# Machine-learning estimates for known or invented materials (not first-principles results)

formula & space group & system & theory & remark & result \\
\hline
La$_3$N$_2$Sb & Pmmn, no. 59 & - & ML-r2SCAN+rVV10 & - & energy of formation -1.57 eV/atom \\
CaGa$_2$ & P$\bar{3}$m1, no. 164 & (01$\bar{1}$1) slab & ML-BEEF-vdW, on RPBE's structures & - & adsorption energy of OOH by BEEF-vdW 1.76 eV \\
AsIr$_4$Mg$_8$Si$_7$ & P4/mbm, no. 127 & - & ML-DFT (PBEsol) & - & predicted band gap 0.00 eV \\
amorphous Hf$_{0.23}$As$_{0.12}$Sb$_{0.07}$Te$_{0.58}$ & - & - & ML-r2SCAN meta-GGA & a learned potential made the glass & static dielectric constant 24.1 \\
amorphous SiO2/HfO2 with an oxide layer of 75% W and 25% Ti & - & - & ML-r2SCAN meta-GGA & a learned potential made the glass; this method failed a lab check; the HfO2 is largely crystalline & threshold shift -0.191 V \\
amorphous SiO2/HfO2 with an oxide layer of 50% Ho and 50% Ba & - & - & ML-r2SCAN meta-GGA & a learned potential made the glass; this method failed a lab check; the HfO2 is largely crystalline & threshold shift -0.922 V \\
PtSbSc & P4/nmm, no. 129 & (111) slab & ML-r2SCAN meta-GGA & - & adsorption energy of H by r2SCAN -0.36 eV \\
In$_4$MoTa & P4/mmm, no. 123 & (110) slab & ML-r2SCAN meta-GGA & - & work function 4.15 eV \\